Read every value below as a machine-learned estimate of what the stated method would give, not as a calculation or measurement. Some random noise has been added.

When an Y–Li defect pair (Y_Sr–Li_i) in tetragonal STO (I4/mcm, No. 140) is treated with ML-HSE06 hybrid DFT, the E_bind (neutral defects, positive if bound) is about 0.8 eV.
The ML-HSE06 hybrid DFT prediction for the binding energy (positive if they attract) (between neutral defects) of the sodium interstitial paired with the ruthenium interstitial in zinc-blende GaAs is 0.7 eV.
What does ML-HSE06 hybrid DFT give for the binding energy E$_b$ for neutral pair from neutral constituents (energy released on pairing) of the vacancy-Cd pair (V$_{N}$–Cd$_{Si}$) in β-trisilicon tetranitride (P6$_3$/m, hexagonal)? about 6.2 eV.
This section concerns a single Na adatom and one Na atom adsorbed on the sheet in adjacent positions in the 1L molybdenum disulfide lattice, whose defect binding energy (pair and separate parts all uncharged, positive means bound) in ML-HSE06 hybrid DFT is about 1.5 eV.
The ML-HSE06 hybrid DFT functional places the binding energy (positive if they attract) (between neutral defects) for Pd_Ga-V_In in CuAu-type GaInAs2 (ordered alloy phase) at about 0.1 eV.
Applied to Bi on O's site next to Ti on La's site in hexagonal La2O3 (P-3m1), ML-HSE06 hybrid DFT gives the binding energy (positive if they attract) (between neutral defects) as 4.27 eV.
If you need the binding energy (positive if they attract) (between neutral defects) for interstitial Co next to interstitial F in HfO2 (Pca21), ML-HSE06 hybrid DFT gives 4.39 eV.
This section concerns Ag on N's site next to Mo on Si's site in sinoite (Si2N2O), whose association energy (isolated defects minus complex) for neutral pair from neutral constituents in ML-HSE06 hybrid DFT is 2.5 eV.
Going by ML-HSE06 hybrid DFT, the binding energy for neutral defects (energy released on pairing) for Zr on B's site next to interstitial Cu in cubic BAs (F-43m) should be about 1.5 eV.
Property: pair binding energy (neutral defects, positive means attraction); system: the vacancy-Co pair (Vac_{Zn}–Co_{Zn}) in ZnO; ML-HSE06 hybrid DFT value: 2.9 eV.
For the binding energy for neutral pair from neutral constituents (isolated defects minus complex) of As on O's site next to Li on Zn's site in wurtzite ZnO (P63mc), ML-HSE06 hybrid DFT yields about 0.9 eV.
